Estimated by a model fitted to DFT

We ran surrogate r2SCAN+rVV10 on NiSi$_2$ (111)/SrHg (111) and found that its work of separation is 1.66 J/m².
We ran surrogate r2SCAN+rVV10 on ZrB12 (100) [Fm-3m] deposited on Cu2ZnGeS4 (001) [I-42m] (remark: this method failed a lab check: work of separation) and found that its work of separation is 1.58 J/m².
We ran surrogate r2SCAN+rVV10 on Ta$_6$S (10$\bar{1}$)/Ti$_2$GaC (0001) and found that its work of separation is 4.02 J/m².
We ran surrogate r2SCAN+rVV10 on Cmcm CaTi2O4(010) on Pm-3m Po(100) and found that its work of separation is 1.4 J/m².
We ran surrogate r2SCAN+rVV10 on Fd-3m Bi2Ru2O7(100) on Fm-3m KI(100) (remark: this method failed a lab check: work of separation) and found that its work of separation is 0.59 J/m².
When Mo$_3$Ge (100)/α-W (100) is calculated with surrogate r2SCAN+rVV10, the work of separation is 5.52 J/m².
We ran surrogate r2SCAN+rVV10 on Pt$_3$Ge (101)/AlPO$_4$ (10$\bar{1}$0) (remark: this method failed a lab check: work of separation) and found that its work of separation is 0.67 J/m².
We ran surrogate r2SCAN+rVV10 on PdTe$_2$ (0001)/W$_2$C (101) and found that its work of separation is 2.66 J/m².
When Nb$_3$B$_2$ (100)/Ag$_2$MoO$_4$ (110) is calculated with surrogate r2SCAN+rVV10 (remark: this method failed a lab check: work of separation), the work of separation is 3.01 J/m².
We ran surrogate r2SCAN+rVV10 on Pd (111)/Ta$_2$AlC (0001) and found that its work of separation is 5.63 J/m².
When hexagonal Co (0001)/BAs (111)A is calculated with surrogate r2SCAN+rVV10 (remark: this method failed a lab check: work of separation), the work of separation is 3.13 J/m².
We ran surrogate r2SCAN+rVV10 on Cmce LaOS(110) on P-3m1 Sm2O2S(01-11) and found that its work of separation is 0.82 J/m².
When NaF (100)/Ba$_3$SiO$_5$ (001) is calculated with surrogate r2SCAN+rVV10, the work of separation is 0.39 J/m².
When CoSi (110)/Rb$_2$P$_3$ (111) is calculated with surrogate r2SCAN+rVV10 (remark: this method failed a lab check: work of separation), the work of separation is 0.95 J/m².
When WC (10$\bar{1}$0)/Y$_2$BiO$_2$ (101) is calculated with surrogate r2SCAN+rVV10, the work of separation is 1.52 J/m².
We ran surrogate r2SCAN+rVV10 on P3112 V6C5(0001) on Fm-3m Rb2Te(111) (remark: this method failed a lab check: work of separation) and found that its work of separation is 0.44 J/m².
We ran surrogate r2SCAN+rVV10 on P42/mnm RuO2(110) on R-3 MgPSe3(0001) (remark: this method failed a lab check: work of separation) and found that its work of separation is 0.45 J/m².
We ran surrogate r2SCAN+rVV10 on BaMoO$_3$ (110)/SnTe (110) (remark: this method failed a lab check: work of separation) and found that its work of separation is 0.62 J/m².
We ran surrogate r2SCAN+rVV10 on TaRu (111)/LaZn$_5$ (10$\bar{1}$0) and found that its work of separation is 3.91 J/m².
When Al (111)/MnSb (10$\bar{1}$0) is calculated with surrogate r2SCAN+rVV10, the work of separation is 1.36 J/m².
When Pa (101)/WSe$_2$ (0001) is calculated with surrogate r2SCAN+rVV10 (remark: this method failed a lab check: work of separation), the work of separation is 1.27 J/m².
When SrF$_2$ (110)/HfS$_3$ (001) is calculated with surrogate r2SCAN+rVV10, the work of separation is 0.26 J/m².
We ran surrogate r2SCAN+rVV10 on TaB (010)/InI (010) (remark: this method failed a lab check: work of separation) and found that its work of separation is 2.03 J/m².
When HfN (100)/YGe (111) is calculated with surrogate r2SCAN+rVV10, the work of separation is 1.5 J/m².